Surrogate-model predictions

| compound | theory | remark | W_sep [J m-2] |
|---|---|---|---|
| InP(110) [F-43m] covered by CuAu3(110) [Pm-3m] | ML-predicted r2SCAN+rVV10 | this method failed a lab check: work of separation | 1.86 |
| Ta2GaC(0001) [P6_3/mmc] covered by ScNi2(111) [Fd-3m] | ML-predicted r2SCAN+rVV10 | - | 5.19 |
| Fm-3m K2SiF6(110) on R-3m Ba3As2O8(01-12) | ML-predicted r2SCAN+rVV10 | - | 0.78 |
| P6/mmm SrAg5(0001) on Fm-3m DyH2(111) | ML-predicted r2SCAN+rVV10 | - | 1.55 |
| MoTe2(0001) [P6_3/mmc] covered by TbTe(100) [Fm-3m] | ML-predicted r2SCAN+rVV10 | this method failed a lab check: work of separation | 0.56 |
| ScAl3(110) [Pm-3m] covered by Nb3S4(10-10) [P6_3/m] | ML-predicted r2SCAN+rVV10 | - | 1.62 |
| BaSb2O6(11-20) [P-31m] covered by Hf(0001) [P6_3/mmc] | ML-predicted r2SCAN+rVV10 | this method failed a lab check: work of separation | 4.96 |
| V(100) [Im-3m] covered by Nb3S4(10-10) [P6_3/m] | ML-predicted r2SCAN+rVV10 | - | 2.79 |
| TiAl(101)/SrO(110) (rock salt type) stack | ML-predicted r2SCAN+rVV10 | this method failed a lab check: a work of adhesion's change between two substrates | 2.05 |
| Co3O4(111) [Fd-3m] covered by MoN(11-20) [P6_3mc] | ML-predicted r2SCAN+rVV10 | this method failed a lab check: work of separation | 3.5 |
| Pm-3m PaIr3(111) on R-3m B6P(0001) | ML-predicted r2SCAN+rVV10 | this method failed a lab check: work of separation | 4.27 |
| AlNbO4(110) [C2/m] covered by CaPtO3(011) [Cmcm] | ML-predicted r2SCAN+rVV10 | - | 1.51 |